Estimates, from a fitted model

# ML-estimated thermal expansion coefficient α [10⁻⁶/K]; ML-estimated total thermal conductivity [W m⁻¹ K⁻¹]; ML-estimated Debye θ [K]
Ag1 Sn2 Sr1: 17.6, 16, 208
Ti2AlC0.89N0.11: 8.3, 36, 712
Fe1 H6 Sr2: 15.5, 3.0, 430
Si0.3Sn0.7O2: 4.5, 30, 618
CeSeO4: 11.8, 2.5, 357
Fe1.25Sb0.75O4: 6.6, 17, 601
Y3InTe6: 12.8, 0.9, 193
I6 S1 Sr4: 30.5, 0.57, 155